Machine-learning estimates, not calculations

| Compound | Theory | Remark | Result |
|---|---|---|---|
| Cu(111) on VC(110) (rock salt structure) | estimated r2SCAN+rVV10 | this method has passed no lab check, and failed one on pairs that react | separation work 3.7 J/m2 |
| Fe2P-type Pd2Si(0001)/β-DyH2(111) interface | estimated r2SCAN+rVV10 | - | ideal work of separation (W_sep) 2.8 J/m2 |
| orthorhombic FeAl3Si2(001)/face-centered cubic Rh(100) interface | estimated r2SCAN+rVV10 | - | ideal work of separation (W_sep) 5.4 J/m2 |
| cubic V3Si(100)/rhombohedral YOF(0001) interface | estimated r2SCAN+rVV10 | this method failed a lab check: work of separation | ideal work of separation (W_sep) 0.8 J/m2 |